# Values estimated by a neural network

Calculations on the Pt_Ti–Ti_Pt double antisite in triclinic TiPt4O10 (space group P-1, triclinic) (charge: 0) with ML-DFT-r2SCAN yield a defect formation energy E_form of a closely spaced antisite pair of -0.03 eV.

Calculations on the As_N–N_As double antisite in orthorhombic Sc3AsN (space group Cmcm, orthorhombic) (charge: 0) with ML-DFT-r2SCAN yield a defect formation energy E_form of a closely spaced antisite pair of 3.69 eV.

Calculations on Mg and Pb on each other's sites in Ti5MgPb3 (space group P63/mcm) (charge: 0) with ML-DFT-r2SCAN yield a defect formation energy E_form of a closely spaced antisite pair of 0.98 eV.

Calculations on the Zn_Sn–Sn_Zn double antisite in tetragonal Y5Zn2Sn (space group I4/mcm, tetragonal) (charge: 0) with ML-DFT-r2SCAN yield a defect formation energy E_form of a closely spaced antisite pair of 0.65 eV.